Surrogate-model predictions

Task: estimate the ML-predicted r²SCAN+rVV10 result for P63/mmc RhTe(10-11) on P-6m2 TaN(10-10).
Answer: ideal work of separation 1.2 J m⁻²

Q: What does ML-predicted r²SCAN+rVV10 give for Fm-3m Cs2ZrCl6(110) on Fddd Sc2S3(001)?
A: The ideal work of separation is 0.4 J m⁻².

Q: What does ML-predicted r²SCAN+rVV10 give for TiO2 (101) (P42/mnm) with an YbPd (111) overlayer (remark: this method failed a lab check: work of separation)?
A: The ideal work of separation is 1.8 J m⁻².

Task: estimate the ML-predicted r²SCAN+rVV10 result for Pm-3m TiRu(110) on P4/mmm BaNb7O9(001).
Answer: ideal work of separation 2.2 J m⁻²

Q: What does ML-predicted r²SCAN+rVV10 give for monoclinic MoO2 (100) with a WC (10-11) overlayer?
A: The ideal work of separation is 2.8 J m⁻².

Q: What does ML-predicted r²SCAN+rVV10 give for Pm-3n Nb3Ge(100) on P-1 HfZrO4(001) [baddeleyite (001)] (remark: this method failed a lab check: work of separation)?
A: The ideal work of separation is 2.7 J m⁻².

Task: estimate the ML-predicted r²SCAN+rVV10 result for HfSiS (001) with a LiPb (10-11) overlayer.
Answer: ideal work of separation 0.9 J m⁻²

Q: What does ML-predicted r²SCAN+rVV10 give for KSnAs (10-10) with a PrOCl (001) overlayer?
A: The ideal work of separation is 0.3 J m⁻².

Task: estimate the ML-predicted r²SCAN+rVV10 result for WSe2 (0001) with a MnPt (001) overlayer (remark: this method failed a lab check: work of separation).
Answer: ideal work of separation 1.1 J m⁻²

Task: estimate the ML-predicted r²SCAN+rVV10 result for Pm-3m VTc(111) on P-1 HfZrO4(001) [baddeleyite (001)] (remark: this method failed a lab check: work of separation).
Answer: ideal work of separation 2.6 J m⁻²

Task: estimate the ML-predicted r²SCAN+rVV10 result for NiSb (10-10) with a Ta3B2 (110) overlayer.
Answer: ideal work of separation 2.7 J m⁻²

Task: estimate the ML-predicted r²SCAN+rVV10 result for SnO2 (100) with an Au (110) overlayer (remark: this method failed a lab check: work of separation).
Answer: ideal work of separation 1 J m⁻²

Q: What does ML-predicted r²SCAN+rVV10 give for ScB12 (111) with a Zn (0001) overlayer?
A: The ideal work of separation is 2.5 J m⁻².

Q: What does ML-predicted r²SCAN+rVV10 give for Pm-3m YPd3(111) on P63/mmc MoSe2(0001) (remark: this method failed a lab check: work of separation)?
A: The ideal work of separation is 1.3 J m⁻².

Q: What does ML-predicted r²SCAN+rVV10 give for P63/mmc Nd(0001) on Fm-3m InTe(110)?
A: The ideal work of separation is 1.9 J m⁻².

Q: What does ML-predicted r²SCAN+rVV10 give for Cmcm YSi(001) on Immm RbO(011) (remark: this method failed a lab check: work of separation)?
A: The ideal work of separation is 0.7 J m⁻².